Machine-learning estimates for real and hypothetical materials (not calculations):

Hf3Mn15Ni16Mo13(001) slab (space group P2_12_12, no. 18)
functional: ML-r2SCAN meta-GGA
surface energy: 2.39 J/m^2

Ca6Pd2Sn(103) slab (space group Immm, no. 71)
functional: ML-r2SCAN+rVV10
surface energy: 0.75 J/m^2

Y2Ir4CuSi3 (space group P-4m2), (001) surface
functional: ML-r2SCAN meta-GGA
surface energy: 1.88 J/m^2

Th4CrInAs3S9(10-10) slab (space group P-3m1, no. 164)
functional: ML-r2SCAN meta-GGA
surface energy: 0.56 J/m^2

NaMg2Si4SnP7(111) slab (space group P-1, no. 2)
functional: ML-r2SCAN meta-GGA
surface energy: 0.66 J/m^2

Nb3Pt2(100) slab (space group I4/mmm, no. 139)
functional: ML-r2SCAN+rVV10
surface energy: 2.70 J/m^2

Al4AsP3(30-32) slab (space group P-62m, no. 189)
functional: ML-r2SCAN+rVV10
surface energy: 1.12 J/m^2

AsSc4N3(10-10) slab (space group P-6m2, no. 187)
functional: ML-r2SCAN+rVV10
surface energy: 1.41 J/m^2